Estimated by a model fitted to DFT

wurtzite AlN in P63mc, single Li interstitial next to a single N vacancy | ML-HSE06 | charge-conserving binding energy for v_N(-1) + Li_i(+1) → v_N–Li_i(0) 2.12 eV
wurtzite GaN, Si_Ga-Ti_Ga pair | ML-predicted HSE06 | binding energy (positive if they attract) (Si_Ga(+1) + Ti_Ga(0) → Si_Ga–Ti_Ga(+1)) 0.08 eV
monoclinic HfO2 in P21/c, complex of a La_Hf substitution and a K interstitial | ML-predicted HSE06 | equilibrium binding energy at the conduction band's bottom 0.14 eV
4H-SiC, Lu_C substitution beside B on the C site | ML-predicted HSE06 | binding energy for all-neutral constituents 1.96 eV